Note: every value here is a machine-learned estimate of the named method's result; none was calculated or measured. Some random noise has been added.

ML-predicted HSE06 predicts the neutral-pair binding energy for SiC (P63mc) with a single C vacancy sitting right next to an interstitial Zr atom to be 4.6 eV.
Estimated pair binding strength (energy by which the neutral pair lies below its separate neutral constituents) for a pair of adjacent defects in 4H-SiC comprising the Co interstitial and W at an interstitial site (ML-predicted HSE06): about 2.1 eV.
Checked the ML-predicted HSE06 defect-pair binding energy (all species neutral, positive for attraction) for the nearest-neighbour configuration of the Ru interstitial and a single P atom replacing W in bulk 2H-WSe2 and got 3.3 eV.
Within ML-predicted HSE06, the pair binding energy (energy of the isolated neutral defects minus that of the neutral pair) for a pair of adjacent defects in bulk 2H-WS2 comprising an interstitial vanadium atom and Se substituting for S comes to about 0.59 eV.
Within the ML-predicted HSE06 approximation, the pair dissociation energy (energy needed to split the neutral pair into isolated neutral defects) for Cr at a site normally held by Ga and Ru occupying one Ga site side by side in GaP (F-43m) takes the value about 0.2 eV.
ML-predicted HSE06 pair binding energy (neutral charge states, negative if unbound) for a pair of adjacent defects in zinc-blende BAs comprising the Si-on-B substitution and Co occupying one B site: about 1.0 eV.
For β-Ga2O3 with Ag at an interstitial site sitting right next to Li on the Ga sublattice, ML-predicted HSE06 gives the pair binding energy (neutral charge states, negative if unbound) as 5.0 eV.
Based on ML-predicted HSE06, the association energy (energy released on pairing, with all species neutral) for the first-neighbour pair formed by N substituting for O and interstitial N in β-Ga2O3 is estimated at 3.1 eV.
The table lists the ML-predicted HSE06 pairing energy (isolated neutral defects minus neutral pair, positive if bound) for CeO2 (Fm-3m) containing interstitial Au and the Y-on-Ce substitution as nearest neighbours as 0.4 eV.
Entry for Ba at a site normally held by Zr with Ag on the Si sublattice as its nearest neighbour in ZrSiO4 (I41/amd): ML-predicted HSE06 binding energy (energy released when two neutral defects form a neutral pair) = -0.06 eV.
The ML-predicted HSE06 value of the pair binding energy (neutral charge states, negative if unbound) for a pair of adjacent defects in MoS2 (P63/mmc) comprising substitutional Y on the Mo site and Mn at an interstitial site is about 1.6 eV.
